Approximate values from a learned model for possibly hypothetical materials.

Crystal; Space group; Method; Maximum k_t² [%]
La3GaSe6; Cmc21; ML-r2SCAN+rVV10 and r2SCAN; 0.04
Mg₂HgBeSe₄; I4̄2m; ML-r2SCAN+rVV10 and r2SCAN; 0.76
CdSO₄; Pmn2₁; ML-r²SCAN; 5.16
CaVRuO₆; P312; ML-r2SCAN+U and HSE06; 0.41
Mg₂Cd₃TeS₄; P3m1; ML-r2SCAN+rVV10 and r2SCAN; 2.52
Cs₃MnCrO₈; R3m; ML-r²SCAN; 0.21
Zn₂TcO₄; P4₁22; ML-r2SCAN+U and HSE06; 0.05
MgFe₃Te₄; Cm; ML-r2SCAN+U and HSE06; 0.10